Machine-learning estimates, not calculations

compound  functional  remark  work of separation [J/m²]
film of Ti2InN(0001) [P6_3/mmc] on Bi2O2Te(103) [I4/mmm]  estimated r2SCAN+rVV10  this method failed a lab check: work of separation  3.8
film of TmTl(100) [Pm-3m] on Al2O3(11-23) [R-3c]  estimated r2SCAN+rVV10  this method failed a lab check: work of separation  2.6
Fm-3m NbN(100) on R-3c TeO3(10-11)  estimated r2SCAN+rVV10  this method failed a lab check: work of separation  4.9
film of SrPd2(111) [Fd-3m] on SrTl(111) [Pm-3m]  estimated r2SCAN+rVV10  -  1.9
film of PtS2(0001) [P-3m1] on NbBO4(100) [I4_1/amd]  estimated r2SCAN+rVV10  -  0.3
I-42d MgGeP2(001) on I4/mmm K2MgH4(001)  estimated r2SCAN+rVV10  -  1.1
film of HfZrO4(001) [P-1] [baddeleyite (001)] on BaGeF6(10-10) [R-3m]  estimated r2SCAN+rVV10  -  0.6
Sn(100) on VSi2(0001) (C40 structure)  estimated r2SCAN+rVV10  this method has passed no lab check, and failed one on pairs that react  1.7
film of Y5Si3(0001) [P6_3/mcm] on FeNi3(111) [Pm-3m]  estimated r2SCAN+rVV10  -  3.3
Fm-3m CaO(100) on F-43m AgI(110)  estimated r2SCAN+rVV10  -  0.3
Fm-3m Ag(111) on P63/mcm Ta5N6(0001)  estimated r2SCAN+rVV10  -  2.1
film of CuS2(110) [Pa-3] on B13C2(01-12) [R-3m]  estimated r2SCAN+rVV10  -  2.7
film of CoGe(001) [C2/m] on Mo2GaC(0001) [P6_3/mmc]  estimated r2SCAN+rVV10  -  4.4
film of Co2Si(100) [Pnma] on ZnF2(100) [P4_2/mnm]  estimated r2SCAN+rVV10  this method failed a lab check: work of separation  1.2
film of LiF(100) [Fm-3m] on RuGe(100) [P2_13]  estimated r2SCAN+rVV10  -  0.4
Pb(111) on Y-ended YB2(0001) (aluminium diboride structure)  estimated r2SCAN+rVV10  this method has passed no lab check, and failed one on pairs that react  1.8
P-3m1 MgAl2C2(0001) on Fm-3m K2PtCl6(111)  estimated r2SCAN+rVV10  -  0.9
film of SrSn(010) [Cmcm] on K2PtS2(001) [Immm]  estimated r2SCAN+rVV10  this method failed a lab check: work of separation  0.4
film of Mo2N(001) [I4_1/amd] on Cu3Al(001) [Pmmn]  estimated r2SCAN+rVV10  -  2.7
Pm-3m MgAu(111) on Pnma CoB(001)  estimated r2SCAN+rVV10  -  2.7
film of ScSe(100) [Fm-3m] on Ta3AlC2(0001) [P6_3/mmc]  estimated r2SCAN+rVV10  -  2.1
Pm-3m PbTiO3(110) on I41/a BaWO4(001)  estimated r2SCAN+rVV10  -  0.7
film of Hf(0001) [P6_3/mmc] on Bi4Se3(0001) [R-3m]  estimated r2SCAN+rVV10  -  3
film of Ti2O(01-11) [P-3m1] on FeCo(110) [Pm-3m]  estimated r2SCAN+rVV10  -  4.1
Pm-3m Ni3Si(110) on C2/m Nb2Se(001)  estimated r2SCAN+rVV10  -  2.7
Sr(111) on CaCO3(10−14) (calcite structure)  estimated r2SCAN+rVV10  this method failed a lab check: a work of adhesion's change between two substrates  0.6
film of Y5Ge3(0001) [P6_3/mcm] on CdS(0001)A [P6_3mc]  estimated r2SCAN+rVV10  this method failed a lab check: work of separation  2.3
film of Yb(100) [Fm-3m] on Ru2Si(001) [Pnma]  estimated r2SCAN+rVV10  -  2.8
film of Li(110) [Im-3m] on SrMg2As2(0001) [P-3m1]  estimated r2SCAN+rVV10  this method failed a lab check: work of separation  0.9
film of Ir(111) [Fm-3m] on W5Si3(100) [I4/mcm]  estimated r2SCAN+rVV10  -  3.8
film of LaTe(100) [Fm-3m] on Sc2C(01-11) [P-3m1]  estimated r2SCAN+rVV10  -  1.1
Sb(0001) on HfSi2(111) (C49 structure)  estimated r2SCAN+rVV10  this method has passed no lab check, and failed one on pairs that react  0.8